# Properties predicted by machine learning for known or invented materials (not simulated directly)

When non-crystalline 73ZrO2-19TiO2-8SrO (mol%) is calculated with ML-r2SCAN+rVV10 (remark: a learned potential made the glass), the formation energy is -3.59 eV per atom.
We ran ML-r2SCAN+rVV10 on GeCoN2 [Pmmm, orthorhombic] and found that its estimated electronic band gap is 0.00 eV.
We ran ML-DFT-HSE06 on the point defect Ca_i in calcium indate [Fd-3m, cubic] (remark: further charges may be stable) and found that its (+/0) thermodynamic transition level above the valence band edge is 3.54 eV.
We ran ML-DFT-HSE06 on Cu2CsAsBrCl7 [P-1, triclinic] and found that its estimated electronic band gap is 2.32 eV.
When the V3Sb/Si (110) interface, with interfacial Ga is calculated with ML-r2SCAN with HSE06 band edges (remark: this method failed a lab check), the n-type SBH is 0.47 eV.
When Pb14H16N2O6Zn [P2_1, monoclinic] is calculated with ML-r2SCAN+rVV10, the hole effective mass is 1.73 m_e.
We ran ML-DFT-HSE06 on Co2Sr3O5F2 [Imm2, orthorhombic] and found that its estimated electronic band gap is 2.32 eV.
We ran ML-r2SCAN+rVV10 on amorphous B94Zr6 oxynitride with 12% N (remark: a learned potential made the glass) and found that its dens. is 2.19 g/cm^3.
We ran ML-DFT-r2SCAN on the neutral point defect V_Rh in Pb4PdRh [I422, tetragonal] (Rh-rich chemical potentials) and found that its E_form is 0.64 eV.
We ran ML-DFT-r2SCAN on non-crystalline 73.4HfO2-14.6Al2O3-12La2O3 (mol%) (remark: a learned potential made the glass) and found that its dielectric constant κ (static) is 18.2.
When cubic CoSi2 (111) covered by tetragonal Sn (110) is calculated with ML-r2SCAN+rVV10 (remark: this method failed a lab check), the W_sep is 1.75 J/m^2.
We ran ML-DFT-r2SCAN on crystalline RuN/a-Al2O3 (remark: a learned potential made the glass) and found that its unrelaxed Wad is 1.38 J/m^2.
When (Lu,Sm)Ox-inserted amorphous SiO2/HfO2 (inserted cations: 75% Lu, 25% Sm) is calculated with ML-DFT-r2SCAN (remark: a learned potential made the glass; this method failed a lab check; the HfO2 is largely crystalline), the Vth shift is -0.300 V.
We ran ML-DFT-r2SCAN on ErMoO4Cl [C2/m] (at 300 K) and found that its lattice thermal conductivity without isotope scattering is 1.94 W m⁻¹ K⁻¹.
We ran ML-HSE06 with spin–orbit coupling on the In0.125Al0.875As0.375P0.625/In0.1875Al0.75Ga0.0625P heterojunction grown on AlAs0.875Sb0.125(001) (remark: this method failed a lab check) and found that its conduction band lineup (second layer measured from the first layer) is -0.05 eV.
We ran ML-r2SCAN+rVV10 on non-crystalline 63SiO2-31WO3-6ZrO2 (mol%) (remark: a learned potential made the glass) and found that its dens. is 3.59 g/cm^3.
When amorphous Bi70Ti30 oxide is calculated with ML-r2SCAN with HSE06's shift (remark: a learned potential made the glass; this method failed a lab check), the estimated Tauc gap energy ET is 3.41 eV.
When PuLi2Br4Cl2 [C2/m, monoclinic] is calculated with ML-r2SCAN+rVV10, the electron effective mass m* is 16.6 m_e.
We ran ML-r2SCAN+rVV10 on amorphous Al33Ga26In23Si18 oxide (remark: a learned potential made the glass) and found that its dens. is 4.41 g/cm^3.
When the spinel MgIn2S4 (100)/cubic MgSe (100) interface is calculated with ML-r2SCAN+rVV10 with HSE06 band edges, the valence band lineup (film measured from the substrate) is -1.37 eV.
When Zn3Pt on amorphous Al2O3 is calculated with ML-DFT-r2SCAN (remark: a learned potential made the glass; this method failed a lab check), the metal gate effective work function is 3.91 eV.
We ran ML-DFT-r2SCAN on a SnTi3Sc4O14(100) slab [C2/c, monoclinic] and found that its ionization potential is 7.10 eV.
We ran ML-r2SCAN with HSE06 band edges on ScPd on O-terminated diamond(110) (remark: this method failed a lab check) and found that its n-type SBH is 3.68 eV.
We ran ML-r2SCAN, without spin-orbit coupling, over all directions on WSnHfSrS7 [P321, trigonal] and found that its electron effective mass m* is 1.10 m_e.
We ran ML-DFT-r2SCAN on a-Fe73Co5B22 (remark: a learned potential made the glass) and found that its dens. is 7.38 g/cm^3.
We ran ML-DFT-r2SCAN on non-crystalline 91.3SiO2-8.7Al2O3 (mol%) (remark: a learned potential made the glass) and found that its estimated band gap including tail states is 5.05 eV.
When cadmium pyrovanadate [Cmc2_1, orthorhombic] is calculated with ML-r2SCAN+rVV10, the modulus of rigidity is 36.3 GPa.
We ran ML-r2SCAN+rVV10 on an In3AsSe6(01-14) slab [P3m1, trigonal] and found that its surface energy per unit area is 0.39 J/m^2.
When non-crystalline Si22Ga13Ge7Te58 is calculated with an ML model of a learned potential, the dens. is 4.57 g/cm^3.
We ran ML-r2SCAN+rVV10 on amorphous Hf65Sn35 oxide (remark: a learned potential made the glass) and found that its modulus of elasticity in tension is 141 GPa.
We ran ML-DFT-r2SCAN on Cu3P10Pd12 [C2/m] and found that its bare plasma frequency ωpl is 3.28 eV.
We ran ML-DFT-r2SCAN on Pt4ErSr [F-43m, cubic] and found that its formation energy is -1.04 eV per atom.